Machine-learning estimates for real and hypothetical materials:

[ML-r2SCAN+D3] non-crystalline Si-Ge (39 at.% Ge, balance Si) (remark: a learned potential made the glass): predicted electronic gap not counting tail states = 1.66 eV
[ML-HSE06] amorphous Si33Mg33Y23Sc11 oxide (remark: a learned potential made the glass): predicted gap with tail states = 5.47 eV
[ML-r²SCAN] amorphous Ta45Al35La11Si9 oxide (remark: a learned potential made the glass): predicted gap with tail states = 3.87 eV
[ML-HSE06] non-crystalline Sb-Ga-Ge-As-Se (33 at.% Ga, 15 at.% Ge, 13 at.% As and 5 at.% Se, balance Sb) (remark: a learned potential made the glass): predicted electronic gap not counting tail states = 1.52 eV
[ML-HSE06] non-crystalline Se-As-Al (32 at.% As and 15 at.% Al, balance Se) (remark: a learned potential made the glass): predicted electronic gap not counting tail states = 2.23 eV
[ML-HSE06] non-crystalline yttrium germanium oxide (Y0.79Ge0.21O1.605) (remark: a learned potential made the glass): predicted gap with tail states = 4.84 eV
[ML-r2SCAN+D3] amorphous Sb36Ge15Si10S39 (remark: a learned potential made the glass): predicted electronic gap not counting tail states = 1.40 eV
[ML-r2SCAN+D3] non-crystalline S-Ge-As (23 at.% Ge and 22 at.% As, balance S) (remark: a learned potential made the glass): predicted electronic gap not counting tail states = 2.03 eV
[ML-r²SCAN] non-crystalline gallium lanthanum magnesium oxide (La/(Ga+La+Mg) = 0.36, Mg/(Ga+La+Mg) = 0.15) (remark: a learned potential made the glass): predicted gap with tail states = 3.68 eV
[ML-HSE06] non-crystalline Te-As-Si-Se (35 at.% As, 10 at.% Si and 9 at.% Se, balance Te) (remark: a learned potential made the glass): predicted electronic gap not counting tail states = 1.58 eV
[ML-r2SCAN+D3] non-crystalline Se-As-Sb-Te-Si (19 at.% As, 15 at.% Sb, 15 at.% Te and 9 at.% Si, balance Se) (remark: a learned potential made the glass): predicted electronic gap not counting tail states = 1.54 eV
[ML-HSE06] amorphous Si58S28Ti7Y7 oxide (remark: a learned potential made the glass): predicted gap with tail states = 4.75 eV
[ML-r²SCAN] amorphous Si51Ti27Al22 oxide (remark: a learned potential made the glass): predicted gap with tail states = 3.12 eV
[ML-r2SCAN+D3] non-crystalline Se-S-Ge-Al (16 at.% S, 7 at.% Ge and 6 at.% Al, balance Se) (remark: a learned potential made the glass): predicted electronic gap not counting tail states = 1.65 eV
[ML-r2SCAN+D3] non-crystalline S-As-Sb-Se (22 at.% As, 16 at.% Sb and 9 at.% Se, balance S) (remark: a learned potential made the glass): predicted electronic gap not counting tail states = 1.79 eV
[ML-r²SCAN] non-crystalline LaSiON (34.2 at.% La, 6 at.% Si, 52.6 at.% O and 7.2 at.% N) (remark: a learned potential made the glass): predicted gap with tail states = 3.05 eV
[ML-r2SCAN+D3] non-crystalline Te-As-Se-Si (30 at.% As, 28 at.% Se and 10 at.% Si, balance Te) (remark: a learned potential made the glass): predicted electronic gap not counting tail states = 1.37 eV
[ML-HSE06] non-crystalline SiYAlON (22.3 at.% Si, 12.3 at.% Y, 5.2 at.% Al, 39.2 at.% O and 21.1 at.% N) (remark: a learned potential made the glass): predicted gap with tail states = 4.46 eV
[ML-r2SCAN+D3] non-crystalline S-Ga-As (17 at.% Ga and 15 at.% As, balance S) (remark: a learned potential made the glass): predicted electronic gap not counting tail states = 1.77 eV
[ML-HSE06] amorphous Si50Al30Sc14Y6 oxynitride with 30% N (remark: a learned potential made the glass): predicted gap with tail states = 4.34 eV
[ML-HSE06] non-crystalline SiTiScON (29.8 at.% Si, 3.6 at.% Ti, 2.1 at.% Sc, 53.5 at.% O and 11 at.% N) (remark: a learned potential made the glass): predicted gap with tail states = 3.58 eV
[ML-HSE06] non-crystalline Se-As-Sb (25 at.% As and 12 at.% Sb, balance Se) (remark: a learned potential made the glass): predicted electronic gap not counting tail states = 2.01 eV
[ML-HSE06] non-crystalline yttrium silicon aluminum titanium oxide (Si/(Y+Si+Al+Ti) = 0.38, Al/(Y+Si+Al+Ti) = 0.11, Ti/(Y+Si+Al+Ti) = 0.11) (remark: a learned potential made the glass): predicted gap with tail states = 4.79 eV
[ML-r2SCAN+D3] amorphous Ge30As34Se36 (remark: a learned potential made the glass): predicted electronic gap not counting tail states = 1.37 eV
[ML-HSE06] amorphous La53As37Ti10 oxynitride with 33% N (remark: a learned potential made the glass): predicted gap with tail states = 3.56 eV
[ML-r²SCAN] non-crystalline silicon yttrium aluminum oxide (Y/(Si+Y+Al) = 0.28, Al/(Si+Y+Al) = 0.21) (remark: a learned potential made the glass): predicted gap with tail states = 4.65 eV
[ML-r2SCAN+D3] non-crystalline Sb-S-La (23 at.% S and 15 at.% La, balance Sb) (remark: a learned potential made the glass): predicted electronic gap not counting tail states = 1.39 eV
[ML-HSE06] non-crystalline Se-Sb (28 at.% Sb, balance Se) (remark: a learned potential made the glass): predicted electronic gap not counting tail states = 1.38 eV
[ML-HSE06] non-crystalline silicon aluminum titanium oxide (Al/(Si+Al+Ti) = 0.2, Ti/(Si+Al+Ti) = 0.05) (remark: a learned potential made the glass): predicted gap with tail states = 4.87 eV
[ML-HSE06] non-crystalline SiSrON (32 at.% Si, 6.1 at.% Sr, 45.1 at.% O and 16.7 at.% N) (remark: a learned potential made the glass): predicted gap with tail states = 4.44 eV
[ML-HSE06] non-crystalline GaTaON (28.2 at.% Ga, 11 at.% Ta, 43.2 at.% O and 17.6 at.% N) (remark: a learned potential made the glass): predicted gap with tail states = 3.53 eV
[ML-r²SCAN] non-crystalline SiAlLaON (17.8 at.% Si, 17.4 at.% Al, 2.6 at.% La, 55.3 at.% O and 6.8 at.% N) (remark: a learned potential made the glass): predicted gap with tail states = 3.61 eV